Throughout this document, values are a machine-learned model's estimates of what the named functional would produce, not calculations or measurements. Some random noise has been added.

System: an interface between EuSi2 (ThSi2 type) and Si(001) containing a single vanadium interstitial (remark: an idealized interface); functional: estimated r2SCAN; segregation energy (energy change on moving the dopant from inside the semiconductor to its most stable interface site): -2.9 eV.
The value we adopt for the estimated HSE06 complex binding energy (sum of the two neutral formation energies minus that of the neutral pair) of ZnTe (F-43m) with an interstitial Ru atom sitting right next to an interstitial O atom is 1.8 eV.
With the estimated r2SCAN functional, the minimum segregation energy (interface minus semiconductor interior, at the most favourable site) for substitutional C where YIr meets Si(001) (remark: an idealized interface) works out to -0.36 eV.
If you need the total complex binding energy (summed formation energies of the neutral constituents minus that of the neutral cluster) for the dopant-decorated vacancy Sn2SV in germanium, estimated HSE06 gives about 3.5 eV.
The short answer is that the estimated r2SCAN work of adhesion (energy per area to part the interface into relaxed surfaces, leaving the impurity where the energy is lower) for Ru(0001) on α-cristobalite-type SiO2(101) with 11.0 atoms of F per square nanometre between them (remark: not checked against measurements) is 0.0 J/m2.
Estimated HSE06 association energy (energy released on pairing, with all species neutral) for substitutional Cr on the Ge site directly beside Sb on the Ge sublattice in SiGe: 1.0 eV.
Estimated HSE06 puts the pair dissociation energy (energy needed to split the neutral pair into isolated neutral defects) for Zn substituting for Ga with the Ti-on-Ga substitution as its nearest neighbour in β-Ga2O3 at 3.88 eV.
